Estimated by a model fitted to DFT

When Pm-3m YZn(100) on P63/mmc V2AlC(0001) is calculated with estimated r2SCAN+rVV10, the work of separation is 3.8 J/m².